1. SmPtAs₂ (space group Pnma): ML-DFT (r2SCAN) interband ε2 (1.5 eV) 17
2. Sc₂IrPdC (space group P4/mmm): ML-DFT (r2SCAN) interband ε2 (1.5 eV) 15
3. SrBiPF (space group P4/nmm): ML-DFT (r2SCAN) interband ε2 (1.5 eV) 1.5
4. GaAuZn₄ (space group Cmmm): ML-DFT (r2SCAN) interband ε2 (1.5 eV) 30
5. HfScRh₄ (space group F4̄3m): ML-DFT (r2SCAN) interband ε2 (1.5 eV) 46
6. Ca₂Pd₅Si₄ (space group Fmmm): ML-DFT (r2SCAN) interband ε2 (1.5 eV) 15
7. HfZrNbRh (space group P4mm): ML-DFT (r2SCAN) interband ε2 (1.5 eV) 29
8. SrCaNiBi (space group P3̄m1): ML-DFT (r2SCAN) interband ε2 (1.5 eV) 11
9. SrLaMgZn (space group F4̄3m): ML-DFT (r2SCAN) interband ε2 (1.5 eV) 19
10. ScSn (space group Cmcm): ML-DFT (r2SCAN) interband ε2 (1.5 eV) 16
11. Ni3P (space group Pm-3m): ML-DFT (r2SCAN) interband ε2 (1.5 eV) 37
12. ScMg₅Ag₄ (space group P4/mmm): ML-DFT (r2SCAN) interband ε2 (1.5 eV) 17
13. CaTi₄Nb₂ (space group Ama2): ML-DFT (r2SCAN) interband ε2 (1.5 eV) 32
14. Ru₄PtGaC₂ (space group P6̄m2): ML-DFT (r2SCAN) interband ε2 (1.5 eV) 35
15. HfInCuIrRu₃ (space group P6₃/mmc): ML-DFT (r2SCAN) interband ε2 (1.5 eV) 35
16. Zr2TiN2 (space group C2/m): ML-DFT (r2SCAN) interband ε2 (1.5 eV) 22
17. GaFe₃CoNi₇ (space group R3̄m): ML-DFT (r2SCAN) interband ε2 (1.5 eV) 28
18. ZrPNiGa (space group F4̄3m): ML-DFT (r2SCAN) interband ε2 (1.5 eV) 22
19. MgIn₄N₂ (space group C2/c): ML-r2SCAN+rVV10 interband ε2 (1.5 eV) 20
20. Al₅Si₂P (space group Pbam): ML-DFT (r2SCAN) interband ε2 (1.5 eV) 37
21. Hf₄Ni₄Bi₃Sb₅ (space group P4̄m2): ML-r2SCAN+rVV10 interband ε2 (1.5 eV) 20
22. UZr3 (space group P63/mmc): ML-DFT (r2SCAN) interband ε2 (1.5 eV) 38
23. Sc2PdBi (space group P-6m2): ML-DFT (r2SCAN) interband ε2 (1.5 eV) 19
24. Nb₁₀Ge₆B (space group P3̄1m): ML-DFT (r2SCAN) interband ε2 (1.5 eV) 29
25. Sr₂GaSnAs (space group Pmmn): ML-r2SCAN+rVV10 interband ε2 (1.5 eV) 12
26. Ba₂RhZn₆Ga (space group R3̄m): ML-DFT (r2SCAN) interband ε2 (1.5 eV) 20
27. Ba₂PdGeAl₆ (space group R3̄m): ML-DFT (r2SCAN) interband ε2 (1.5 eV) 26
28. Mg₃Rh₄Co (space group P4/mmm): ML-DFT (r2SCAN) interband ε2 (1.5 eV) 24
29. Pd5ZrBi2 (space group Pbam): ML-DFT (r2SCAN) interband ε2 (1.5 eV) 26
30. Ga₂Ta₂Rh (space group C222₁): ML-DFT (r2SCAN) interband ε2 (1.5 eV) 28
31. SrCaLa₂₄Sn₆ (space group P4/mmm): ML-DFT (r2SCAN) interband ε2 (1.5 eV) 29
32. Hf6GaP2 (space group P-62m): ML-DFT (r2SCAN) interband ε2 (1.5 eV) 33